hafnium germanate (I4₁md, #109), (100) slab by ML-r2SCAN meta-GGA → ionization energy 7.8 eV